Estimated by a model fitted to DFT

We ran ML-r²SCAN+rVV10 on P-6m2 InSe(0001) on P-3m1 CaZn2P2(0001) and found that its W_sep is 0.44 J/m2. We ran ML-r²SCAN+rVV10 on I4/mmm TiAl3(112) on Pnma NiGe(011) and found that its W_sep is 2.22 J/m2. When ScB12(110) deposited on cubic GeTe(110) is calculated with ML-r²SCAN+rVV10 (remark: this method failed a lab check: work of separation), the W_sep is 1.95 J/m2. We ran ML-r²SCAN+rVV10 on Pt2Ge3(201) deposited on NbP(001) and found that its W_sep is 3.78 J/m2. We ran ML-r²SCAN+rVV10 on Mo(110) deposited on LaFeO3(100) (remark: this method failed a lab check: work of separation) and found that its W_sep is 2.43 J/m2. When tetragonal YSi2(101) deposited on Tc(0001) is calculated with ML-r²SCAN+rVV10, the W_sep is 3.8 J/m2. We ran ML-r²SCAN+rVV10 on CrB(010) deposited on MgCN2(11-20) (remark: this method failed a lab check: work of separation) and found that its W_sep is 1.52 J/m2. We ran ML-r²SCAN+rVV10 on LaMg3(111) deposited on TiIr3(111) and found that its W_sep is 3.54 J/m2.